A fitted model's guesses for materials that may not exist (not simulated directly):

Task: estimate the ML-r²SCAN+rVV10 result for C6H4Cl2CuN2S (P21/m, monoclinic).
Answer: vibrational free energy at 600 K 79 meV per atom

Task: estimate the ML-r2SCAN result for Ge2AsRu2 (Cmcm, orthorhombic).
Answer: vibrational free energy at 600 K -137 meV per atom

Q: What does ML-r2SCAN give for SnCu3Ti4O9 (Pm-3n, cubic)?
A: The vibrational free energy at 600 K is -71 meV per atom.

Q: What does ML-r2SCAN give for Mg2Zr30N33 (Cmcm)?
A: The vibrational free energy at 600 K is -44 meV per atom.

Task: estimate the ML-r2SCAN result for BaHo2PbO5 (P4/mbm).
Answer: vibrational free energy at 600 K -116 meV per atom

Q: What does ML-r²SCAN+U give for Ba3P10WO29 (P4/mmm, tetragonal)?
A: The vibrational free energy at 600 K is -7 meV per atom.

Q: What does ML-r2SCAN give for CoMnGe (P3m1, trigonal)?
A: The vibrational free energy at 600 K is -141 meV per atom.

Task: estimate the ML-r2SCAN result for RhScSr3S6 (R-3c, rhombohedral).
Answer: vibrational free energy at 600 K -131 meV per atom

Task: estimate the ML-r2SCAN result for AlScMnO4 (Imma, orthorhombic).
Answer: vibrational free energy at 600 K -24 meV per atom

Q: What does ML-r2SCAN give for MnRhRuTi (Pmm2, orthorhombic)?
A: The vibrational free energy at 600 K is -134 meV per atom.

Task: estimate the ML-r²SCAN+U result for NaMnO5As (P-1, triclinic).
Answer: vibrational free energy at 600 K -28 meV per atom

Q: What does ML-r²SCAN+rVV10 give for Ba17SrBi6Sb6 (R-3)?
A: The vibrational free energy at 600 K is -285 meV per atom.

Task: estimate the ML-r2SCAN result for Hf2NbPt (P4/mmm, tetragonal).
Answer: vibrational free energy at 600 K -203 meV per atom

Task: estimate the ML-r²SCAN+rVV10 result for MgSb2Se4 (Cmc21, orthorhombic).
Answer: vibrational free energy at 600 K -202 meV per atom

Task: estimate the ML-r²SCAN+rVV10 result for CuRb2Cl4 (P4/mmm, tetragonal).
Answer: vibrational free energy at 600 K -208 meV per atom

Q: What does ML-r2SCAN give for H2O (Fm-3m)?
A: The vibrational free energy at 600 K is 139 meV per atom.

Task: estimate the ML-r2SCAN result for LiGaSe2O6 (P4/nmm, tetragonal).
Answer: vibrational free energy at 600 K -43 meV per atom

Q: What does ML-r2SCAN give for Cs2Mo3O9(CO3) (P63)?
A: The vibrational free energy at 600 K is -50 meV per atom.

Task: estimate the ML-r²SCAN+U result for CaFeRuO6 (C2/m).
Answer: vibrational free energy at 600 K -36 meV per atom

Task: estimate the ML-r2SCAN result for Tl2BaF8 (I-4, tetragonal).
Answer: vibrational free energy at 600 K -136 meV per atom

Task: estimate the ML-r²SCAN+rVV10 result for Rb2KAlP2 (Ibam).
Answer: vibrational free energy at 600 K -177 meV per atom

Q: What does ML-r2SCAN give for Zn2Ca2As2O (C2/m, monoclinic)?
A: The vibrational free energy at 600 K is -147 meV per atom.

Q: What does ML-r2SCAN give for Na3ScB2Te6 (P21212, orthorhombic)?
A: The vibrational free energy at 600 K is -189 meV per atom.

Q: What does ML-r2SCAN give for Y2Ba2O5 (Pnma, orthorhombic)?
A: The vibrational free energy at 600 K is -108 meV per atom.